Surrogate-model predictions

Calculations on Pm-3m ScPt3(111) on Fm-3m AgBr(100) with surrogate r2SCAN+rVV10 (remark: this method failed a lab check: work of separation) yield an interface separation energy of 1.36 J/m^2.